trigonal ZnGeTeO6 in P-31c
functional: ML-DFT-HSE06
predicted E_g^dir: 4.03 eV

monoclinic Mn2Zn4Sn6As3P9 in C2
functional: ML-GW (G₀W₀@r²SCAN)
predicted E_g^dir: 1.04 eV

orthorhombic MgInHfN3 in Pca2_1
functional: ML-DFT-r2SCAN
predicted E_g^dir: 2.23 eV

monoclinic NiCoV2O7 in Cc
functional: ML-r²SCAN+U
predicted E_g^dir: 2.35 eV